Estimates from a network trained on simulations for materials that may not exist:

## Pd3P/aluminum nitride (000-1)
ML-DFT (r2SCAN) results
interface energy: 1.92 J/m²

## amorphous Ge15As11Se74
ML-r2SCAN+rVV10 results
remark: a learned potential made the glass
density: 4.21 g/cm³